# Predictions of a model fitted to DFT for possibly hypothetical materials (not calculations)

## Y4PTe2S in P2/m
ML-r²SCAN+rVV10 results
mean sound speed: 3.30 km/s

## RbPd4Tl2 in I4/mcm
ML-DFT (r2SCAN) results
mean sound speed: 1.64 km/s

## V2NiPd6 in Fmmm
ML-DFT (r2SCAN) results
mean sound speed: 2.93 km/s

## Sr4Ni in Cmce
ML-r²SCAN+rVV10 results
mean sound speed: 1.88 km/s